# ML estimates for real and hypothetical materials (not simulated directly)

crystal; space group; functional; mean electron mass [m_e]
C12H13Br2N3Pd; P-1; ML-r2SCAN+rVV10; 7
AgGaTe2; I-42d; ML-HSE06 with spin-orbit coupling where it matters; 0.09
Li2MnSO6; R3; ML-r2SCAN+U; 4
Cs4FeRuO6; C2; ML-r2SCAN+U; 12
LaY3Hf8Bi4O28; P-1; ML-DFT (r2SCAN); 1.1
RbPaBr6; Cc; ML-r2SCAN+rVV10; 34
BaYb2NiO5; Immm; ML-r2SCAN+U; 22
double perovskite LiBa2IO6; -; ML-DFT (r2SCAN); 0.6
Sr2(O2)H2; Cm; ML-DFT (r2SCAN); 0.8
KMn2Br5; I4/mcm; ML-r2SCAN+rVV10; 2.4
Ti2W8Se13S16; P-1; ML-r2SCAN+rVV10; 2.4
Cs3In2As3; Cmme; ML-r2SCAN+rVV10; 0.27
LiPbVO4; Pnma; ML-DFT (r2SCAN); 3
Rb2MgSnS4; I-42m; ML-DFT (r2SCAN); 0.5
Ce2N2S; P-3m1; ML-DFT (r2SCAN); 8
CrBr2I; C2/m; ML-r2SCAN+U+rVV10; 3
MgScAlO4; Amm2; ML-r2SCAN+U; 0.9
Sc2Si4O11; C2/c; ML-DFT (r2SCAN); 9
MgSnO2; I-42d; ML-DFT (r2SCAN); 0.6
Rb3Ca2PbF9; P-3m1; ML-DFT (r2SCAN); 1.3
Ba2RaV6S3O24; P21/c; ML-DFT (r2SCAN); 24
CsNaO; I4/mmm; ML-DFT (r2SCAN); 0.4
sodium scandium pyrophosphate (NaScP2O7); C2; ML-DFT (r2SCAN); 6
K2CeScS4; Pbca; ML-r2SCAN+rVV10; 2.2